Estimated by a model fitted to DFT

crystal & method & remark & work of separation [J/m²] \\
\hline
Ta$_{2}$B(001) (I4/mcm) grown on Sb$_{2}$Se$_{3}$(100) (Pnma) & ML-predicted r2SCAN+rVV10 & this method failed a lab check: work of separation & 2.58 \\
Cr(110) (Im$\bar{3}$m) grown on ErAs(100) (Fm$\bar{3}$m) & ML-predicted r2SCAN+rVV10 & - & 2.35 \\
Ti$_{2}$AlC(0001) (P6$_{3}$/mmc) grown on BaPbO$_{3}$(110) (Imma) & ML-predicted r2SCAN+rVV10 & this method failed a lab check: work of separation & 4.74 \\
Nb$_{3}$B$_{4}$(001) (Immm) grown on PdCoO$_{2}$(01$\bar{1}$5) (R$\bar{3}$m) & ML-predicted r2SCAN+rVV10 & - & 3.98 \\
WO$_{3}$(001) (P4/nmm) grown on Cu$_{3}$NbS$_{4}$(100) (P$\bar{4}$3m) & ML-predicted r2SCAN+rVV10 & - & 0.5 \\
Pm-3m NdCd(110) on Fd-3m PrPt2(110) & ML-predicted r2SCAN+rVV10 & - & 2.96 \\
I4/mmm WSi2(110) on Fm-3m Rb2Te(111) & ML-predicted r2SCAN+rVV10 & this method failed a lab check: work of separation & 0.59 \\
Pt(111)–Ti-terminated TiB$_{2}$(0001) (aluminium diboride structure) interface & ML-predicted r2SCAN+rVV10 & this method has passed no lab check, and failed one on pairs that react & 6.38 \\
SrSn(001) (Cmcm) grown on BiNbO$_{4}$(100) (Pnna) & ML-predicted r2SCAN+rVV10 & this method failed a lab check: work of separation & 1.37 \\
LiPd(0001) (P$\bar{6}$m2) grown on GdScO$_{3}$(110) (Pnma) & ML-predicted r2SCAN+rVV10 & this method failed a lab check: work of separation & 1.54 \\
YP(100) (Fm$\bar{3}$m) grown on AlP(110) (F$\bar{4}$3m) & ML-predicted r2SCAN+rVV10 & this method failed a lab check: work of separation & 0.69 \\
MnIr(110) (P4/mmm) grown on MgGeO$_{3}$(110) (C2/c) & ML-predicted r2SCAN+rVV10 & this method failed a lab check: work of separation & 1.32 \\